ML-r²SCAN+rVV10 with HSE06 band edges gives an AlB2-type YSi2(10-10)/CdAs2O6(10-10) Schottky contact (remark: this method failed a lab check) an n-type Schottky barrier of 0.2 eV.
ML-r²SCAN+rVV10 with HSE06 band edges gives a NiB(110)/BAs(100) Schottky contact (remark: this method failed a lab check) an n-type Schottky barrier of 1.6 eV.
ML-r²SCAN+rVV10 with HSE06 band edges predicts that a TiSi2(111) (Fddd)/tetragonal HfO2(100) Schottky contact (remark: this method failed a lab check) has an n-type Schottky barrier of 2.1 eV.
ML-r²SCAN+rVV10 with HSE06 band edges predicts that Fm-3m Co2MnSn(110) on Pm-3m LaAlO3(110) (remark: this method failed a lab check) has an n-type Schottky barrier of 1.1 eV.
ML-r²SCAN+rVV10 with HSE06 band edges gives a NiAl(110)/La2SiO5(010) Schottky contact (remark: this method failed a lab check) an n-type Schottky barrier of 2.4 eV.
ML-r²SCAN+rVV10 with HSE06 band edges predicts that a VN(100)/RbI(100) Schottky contact, lattice match 3 (remark: this method failed a lab check) has an n-type Schottky barrier of 1.9 eV.
ML-r²SCAN+rVV10 with HSE06 band edges predicts that a LaZn(100)/cubic GaN(100) Schottky contact (remark: this method failed a lab check) has an n-type Schottky barrier of 0.9 eV.
ML-r²SCAN+rVV10 with HSE06 band edges predicts that a Ni2Si(001)/InTaO4(010) Schottky contact (remark: this method failed a lab check) has an n-type Schottky barrier of 1.4 eV.
ML-r²SCAN+rVV10 with HSE06 band edges gives a Pt(111)/SrBi2Ta2O9(100) Schottky contact (remark: this method failed a lab check) an n-type Schottky barrier of 1.1 eV.
ML-r²SCAN+rVV10 with HSE06 band edges predicts that a PdCoO2(0001)/CaIr2P2(10-10) Schottky contact (remark: this method failed a lab check) has an n-type Schottky barrier of 0.5 eV.
ML-r²SCAN+rVV10 with HSE06 band edges predicts that Fm-3m Rh(110) on Cmcm SnSe(010) (remark: this method failed a lab check) has an n-type Schottky barrier of 0.0 eV.
ML-r²SCAN+rVV10 with HSE06 band edges gives an Al(100)/MgSc2S4(110) Schottky contact (remark: this method failed a lab check) an n-type Schottky barrier of 0.2 eV.
ML-r²SCAN+rVV10 with HSE06 band edges predicts that P63/mcm Mn5Ge3(0001) on Fd-3m Ge(111) (remark: this method failed a lab check) has an n-type Schottky barrier of 0.7 eV.
ML-r²SCAN+rVV10 with HSE06 band edges gives a La10Si8O3(10-10)/RbLaO2(0001) Schottky contact (remark: this method failed a lab check) an n-type Schottky barrier of 3.0 eV.
ML-r²SCAN+rVV10 with HSE06 band edges gives a NbP(101)/Te3SeO8(001) Schottky contact (remark: this method failed a lab check) an n-type Schottky barrier of 1.6 eV.
ML-r²SCAN+rVV10 with HSE06 band edges predicts that a NiGe(001)/Ba3In2O6(001) Schottky contact (remark: this method failed a lab check) has an n-type Schottky barrier of -0.3 eV.
ML-r²SCAN+rVV10 with HSE06 band edges predicts that an YSi(010)/RbLaSe2(10-14) Schottky contact (remark: this method failed a lab check) has an n-type Schottky barrier of 0.4 eV.
ML-r²SCAN+rVV10 with HSE06 band edges gives a Zr5Si3(0001)/ThO2(111) Schottky contact (remark: this method failed a lab check) an n-type Schottky barrier of 1.5 eV.
ML-r²SCAN+rVV10 with HSE06 band edges gives an Ag(100)/InSb(100) Schottky contact (remark: this method failed a lab check) an n-type Schottky barrier of -0.1 eV.
ML-r²SCAN+rVV10 with HSE06 band edges gives a TaGe2(0001)/MnSe(100) Schottky contact (remark: this method failed a lab check) an n-type Schottky barrier of 1.3 eV.
ML-r²SCAN+rVV10 with HSE06 band edges predicts that an ErMg(110)/rhombohedral MoS2(0001) Schottky contact (remark: this method failed a lab check; 4f levels left out) has an n-type Schottky barrier of 0.5 eV.
ML-r²SCAN+rVV10 with HSE06 band edges gives a LiTl(100)/In2Ge2O7(110) Schottky contact (remark: this method failed a lab check) an n-type Schottky barrier of -0.2 eV.
ML-r²SCAN+rVV10 with HSE06 band edges predicts that I-43d Cu15Si4(100) on Pm-3m LaAlO3(110) (remark: this method failed a lab check) has an n-type Schottky barrier of 1.1 eV.
ML-r²SCAN+rVV10 with HSE06 band edges predicts that a TiGa3(001)/NaInS2(10-14) Schottky contact (remark: this method failed a lab check) has an n-type Schottky barrier of 0.3 eV.
ML-r²SCAN+rVV10 with HSE06 band edges predicts that a MoSi2(110)/MgO(100) Schottky contact (remark: this method failed a lab check) has an n-type Schottky barrier of 3.2 eV.
ML-r²SCAN+rVV10 with HSE06 band edges gives a Ta2C(10-10)/CaS(100) Schottky contact (remark: this method failed a lab check) an n-type Schottky barrier of 0.4 eV.
ML-r²SCAN+rVV10 with HSE06 band edges gives a SrTl(111)/BaNiO3(11-20) Schottky contact (remark: this method failed a lab check) an n-type Schottky barrier of 0.4 eV.
ML-r²SCAN+rVV10 with HSE06 band edges gives an Ag(111)/MgSe2(110) Schottky contact (remark: this method failed a lab check) an n-type Schottky barrier of 1.3 eV.
ML-r²SCAN+rVV10 with HSE06 band edges gives Pnma IrSi(010) on Cmcm BaPdS2(110) (remark: this method failed a lab check) an n-type Schottky barrier of 0.1 eV.
ML-r²SCAN+rVV10 with HSE06 band edges predicts that a Ti3Al(0001)/ZnSnP2(101) Schottky contact (remark: this method failed a lab check) has an n-type Schottky barrier of 1.0 eV.
ML-r²SCAN+rVV10 with HSE06 band edges predicts that a TiN(100)/Au2O3(010) Schottky contact (remark: this method failed a lab check) has an n-type Schottky barrier of 1.3 eV.
ML-r²SCAN+rVV10 with HSE06 band edges predicts that a Pd4S(100)/BP(110) Schottky contact (remark: this method failed a lab check) has an n-type Schottky barrier of 1.3 eV.